At the ML-r2SCAN+rVV10 level, monoclinic HfAgKS3 (No. 11) shows an estimated electronic band gap of 1.18 eV.

According to ML-RPBE, the (11-1) surface plane of monoclinic Ga4CrGe (No. 12) has a *NH3 adsorption energy ΔE from RPBE of -0.46 eV.

According to ML-HSE06, the (133) surface plane of orthorhombic SrGe2O5 (No. 64) (from the bulk band edges) has an ionization potential of 7.89 eV.

According to ML-r2SCAN+rVV10, amorphous YGeAlOx (Y:Ge:Al = 44:37:19) (remark: a learned potential made the glass) has a modulus of elasticity of 104 GPa.

According to ML-r2SCAN with HSE06 band edges, Cl replacing O (Cl_O) in orthorhombic MoO3 (No. 33) (optimal growth conditions for forming the defect) (remark: further charges may be stable) has a defect formation energy E^f for a mid-gap Fermi level of 0.47 eV.

At the ML-r²SCAN level, Mo alloyed with Br (T = 450 K) shows a Gibbs free energy of grain boundary segregation of -1.80 eV.

According to ML-r2SCAN+rVV10, amorphous Fe–C–H (27 at.% Fe, 51 at.% C and 22 at.% H, ρ = 2.353 g/cm³) (remark: a learned potential made the glass) has an energy of formation of 0.41 eV atom⁻¹.

At the ML model of the study of adsorption in HSE06+D4 (starting from r2SCAN's structures) level, the (110) surface plane of cubic AgRhLa4 (No. 216) shows a H adsorption energy (HSE06+D4) of -1.07 eV.

According to ML-r2SCAN+rVV10, monoclinic ZrHfS (No. 12) has a plasma energy ħω_p of 3.12 eV.

At the ML model of a learned potential level, amorphous As–Sb–Te (14 at.% As, 29 at.% Sb and 57 at.% Te) shows a density of 5.91 g/cc.

According to ML-r2SCAN+rVV10, Pm-3m CsCl(110) on R-3m RbHoSe2(10-14) (remark: this method failed a lab check) has a work of interfacial separation of 0.37 J/m².

At the ML-r2SCAN+rVV10 level, a Cu3Au(111)/berlinite-type GaPO4(01−12) stack (remark: this method failed a lab check) shows a work of separation (WoS) of 0.80 J/m².

According to an ML model of a dielectric-dependent hybrid+SOC, β-Ga1.75In0.25O3/β-In0.5Al0.5GaO3, strained to β-Al0.25In0.5Ga1.25O3 (010) (remark: this method failed a lab check) has a CBO (β-Al0.5In0.5GaO3 − β-In0.25Ga1.75O3) of 0.18 eV.

At the ML-r2SCAN+U level, monoclinic VTaO5 (No. 9) shows a K_0 of 60 GPa.

At the ML-r²SCAN level, amorphous silicon aluminum yttrium oxide (Al/(Si+Al+Y) = 0.11, Y/(Si+Al+Y) = 0.06) (remark: a learned potential made the glass) shows an estimated gap with tail states of 4.95 eV.

At the ML-r2SCAN+rVV10 with HSE06 band edges level, P6222 TaGe2(0001) on P3221 SiO2(01-11) (remark: this method failed a lab check) shows an electron barrier height of 3.72 eV.

At the ML-r²SCAN level, monoclinic PdIr3Bi2Ho8Dy2 (No. 8) shows an enthalpy of formation of -0.88 eV atom⁻¹.

According to ML-r²SCAN, NiMo on amorphous Al2O3 (remark: a learned potential made the glass) has an unrelaxed interfacial separation energy per unit area of 1.81 J/m².

According to ML-r²SCAN, triclinic ScIn4 (No. 2) has an enthalpy of formation of -0.26 eV atom⁻¹.

According to ML-r²SCAN, amorphous MgSiOx (Mg:Si = 55:45) (remark: a learned potential made the glass) has a ΔE_f of -2.93 eV atom⁻¹.

According to ML-r²SCAN, Ag alloyed with Cl (T = 400 K) has a Gibbs free energy of grain boundary segregation of -0.54 eV.

At the ML-r2SCANh level, monoclinic Zn3Te2S (No. 9) shows an ε_∞ of 6.76.

According to ML-r2SCAN with HSE06 band edges, O-terminated diamond(100) covered by Ta5Si3 (remark: this method failed a lab check) has an electron barrier height of 3.26 eV.

At the ML-r²SCAN level, the neutral Sc vacancy (V_Sc) in monoclinic Sc2Ba4O7 (No. 14) (Sc-rich limit) shows an energy of formation of 11.61 eV.

At the ML-r2SCAN+rVV10 level, amorphous HfTaAlOx (Hf:Ta:Al = 52:27:21) (remark: a learned potential made the glass) shows a modulus of elasticity of 134 GPa.

At the ML-HSE06+SOC level, Al0.8125In0.1875Sb/InP, strained to GaAs0.375Sb0.625 (001) (remark: this method failed a lab check) shows a CBO (InP − In0.1875Al0.8125Sb) of -0.63 eV.

According to ML-r2SCAN with HSE06's shift, amorphous Ta94B6 oxynitride with 65% N (remark: a learned potential made the glass; this method failed a lab check) has an estimated Tauc optical gap of 3.03 eV.

According to ML-r2SCAN+rVV10, C10H15Br (P-1) has an electron band mass of 3.9 m0.

At the ML-r2SCAN with HSE06 band edges level, ScNi2 on 3C-SiC(001) (remark: this method failed a lab check) shows an electron barrier height of 0.51 eV.

At the ML-r²SCAN level, tetragonal Au3NiHf2 (No. 99) shows an estimated electronic band gap of 0.00 eV.

At the ML-r2SCAN+rVV10 with HSE06 band edges level, a W(110)/orthorhombic perovskite-type CaTiO3(100) stack shows an electron barrier height of 0.08 eV.

According to ML-r²SCAN, orthorhombic Ga3Sr2SbS8 (No. 36) (temperature: 300) has a κ_L (avg., isotopically pure, 300 K, r2SCAN-BTE) of 0.97 W/(m·K).